Predictions of a model fitted to DFT for materials that may not exist (not calculations)

Calculations on Zr5TaSnSe6 (I4/m) with ML-r2SCAN yield a Drude plasma frequency of 3.0 eV.

Calculations on a film of Ca2Sn(100) on Zr3GeO8(001) with ML-r²SCAN+rVV10 (remark: this method failed a lab check) yield a work of separation of 1.4 J m⁻².

With ML-r²SCAN with HSE06's shift, we obtain for Ta0.67Si0.19Zn0.14O2.195 glass (remark: a learned potential made the glass; this method failed a lab check) an estimated Tauc band gap of 4.8 eV.

Calculations on PdCu (Pm-3m) with ML-r2SCAN yield a ρ(300 K) of 3.5 uOhm cm.

Calculations on dilute-limit Mn incorporation in fcc Au with ML-r2SCAN yield a solution energy relative to the elemental solute of -0.9 eV.

Calculations on La2ScZnSb2Au3 (I4/mmm) with ML-HSE06 yield an estimated bandgap energy of 0.0 eV.

Calculations on Mg2BeTeO6 (R-3) with ML-r²SCAN+U yield a formation energy per atom of -2.3 eV per atom.

Calculations on Ti9V12Zn18Mo2W4 (P2/c) with ML-r2SCAN yield a shear modulus G of 64 GPa.

Calculations on Gd6MnGe2Se4S4O7 (C2/c) with ML-HSE06 yield an estimated bandgap energy of 1.4 eV.

With ML-r2SCAN, we obtain for Zn2MnPd2O8 (C2/m) a me* of 1.5 mₑ.

Calculations on V_{Se} in Al2Se3 (I4_1/amd) (in the growth that favours it most) with ML-r²SCAN with HSE06 band edges (remark: further charges may be stable) yield a ΔHf (EF = E_VBM + Eg/2) of 0.8 eV.

Calculations on SnO2(100) on CaCd2Sb2(0001) with ML-r²SCAN+rVV10 with HSE06 band edges yield a valence band step from CaCd2Sb2 to SnO2 of -3.5 eV.